Machine-learning estimates, not calculations

{"formula": "Rh(111) bonded to CoSi(110)", "xc": "ML-r2SCAN+rVV10", "remark": "this method has passed no lab check, and failed one on pairs that react", "ideal work of separation (W_sep) [J/m^2]": 4.18}
{"formula": "Ta2B(211) (I4/mcm) on Na(110) (Im-3m)", "xc": "ML-r2SCAN+rVV10", "separation work [J/m^2]": 1.38}
{"formula": "MoSi2(110) (I4/mmm) on Cu2SnTe3(101) (Imm2)", "xc": "ML-r2SCAN+rVV10", "separation work [J/m^2]": 1.64}
{"formula": "SrCN2(01-12) (R-3m) on YTaO4(001) (P2/c)", "xc": "ML-r2SCAN+rVV10", "separation work [J/m^2]": 1.09}
{"formula": "TaC(100) (Fm-3m) on NdMg2(100) (Fd-3m)", "xc": "ML-r2SCAN+rVV10", "separation work [J/m^2]": 2.08}
{"formula": "Ti9Se2(010) (Pbam) on MgTe2(100) (Pa-3)", "xc": "ML-r2SCAN+rVV10", "remark": "this method failed a lab check: work of separation", "separation work [J/m^2]": 1.66}
{"formula": "Na(110) (Im-3m) on CuAu(001) (P4/mmm)", "xc": "ML-r2SCAN+rVV10", "separation work [J/m^2]": 1.55}
{"formula": "Fm-3m SrPo(100) on Fm-3m CaF2(111)", "xc": "ML-r2SCAN+rVV10", "separation work [J/m^2]": 0.32}
{"formula": "VN(100) (Fm-3m) on YSb(100) (Fm-3m)", "xc": "ML-r2SCAN+rVV10", "separation work [J/m^2]": 1.06}
{"formula": "Pnma NaMgF3(101) on Fm-3m KBr(100)", "xc": "ML-r2SCAN+rVV10", "separation work [J/m^2]": 0.35}
{"formula": "Sn(100) bonded to Pd-terminated PdCoO2(0001)", "xc": "ML-r2SCAN+rVV10", "remark": "this method has passed no lab check, and failed one on pairs that react", "ideal work of separation (W_sep) [J/m^2]": 3.87}
{"formula": "TaB2(10-11) (P6/mmm) on Ni3N(10-11) (P6_322)", "xc": "ML-r2SCAN+rVV10", "separation work [J/m^2]": 4.41}
{"formula": "Tl(0001) bonded to corundum-type Ga2O3(0001)", "xc": "ML-r2SCAN+rVV10", "remark": "this method failed a lab check: a work of adhesion's change between two substrates", "ideal work of separation (W_sep) [J/m^2]": 0.84}
{"formula": "TaN(10-11) (P-62m) on BiGaO3(001) (Pcca)", "xc": "ML-r2SCAN+rVV10", "remark": "this method failed a lab check: work of separation", "separation work [J/m^2]": 1.84}
{"formula": "LaCd(110) (Pm-3m) on Mn2Au(001) (I4/mmm)", "xc": "ML-r2SCAN+rVV10", "separation work [J/m^2]": 2.37}
{"formula": "Pnma Ni2Si(001) on P63/mmc CuS(0001)", "xc": "ML-r2SCAN+rVV10", "separation work [J/m^2]": 2.01}
{"formula": "Re(0001) on Li2SiO3(100) (lithium metasilicate structure)", "xc": "ML-r2SCAN+rVV10", "remark": "this method failed a lab check: a work of adhesion's change between two substrates", "ideal work of separation (W_sep) [J/m^2]": 0.53}
{"formula": "VN(100) (Fm-3m) on MgGeO3(110) (C2/c)", "xc": "ML-r2SCAN+rVV10", "remark": "this method failed a lab check: work of separation", "separation work [J/m^2]": 0.82}
{"formula": "W(100) (Im-3m) on Au(110) (Fm-3m)", "xc": "ML-r2SCAN+rVV10", "separation work [J/m^2]": 3.89}
{"formula": "La(111) bonded to CaO(001)", "xc": "ML-r2SCAN+rVV10", "remark": "this method failed a lab check: a work of adhesion's change between two substrates", "ideal work of separation (W_sep) [J/m^2]": 0.84}
{"formula": "NbN(10-10) (P-6m2) on LiTaO3(11-20) (R3c)", "xc": "ML-r2SCAN+rVV10", "remark": "this method failed a lab check: work of separation", "separation work [J/m^2]": 1.91}
{"formula": "La10Si8O3(10-10) (P6/mmm) on NiB(010) (Cmcm)", "xc": "ML-r2SCAN+rVV10", "separation work [J/m^2]": 2.27}
{"formula": "Pt(001) bonded to Ti-terminated Ti5Si3(0001)", "xc": "ML-r2SCAN+rVV10", "remark": "this method has passed no lab check, and failed one on pairs that react", "ideal work of separation (W_sep) [J/m^2]": 5.86}
{"formula": "ThN(100) (Fm-3m) on CdO(100) (Fm-3m)", "xc": "ML-r2SCAN+rVV10", "remark": "this method failed a lab check: work of separation", "separation work [J/m^2]": 2.56}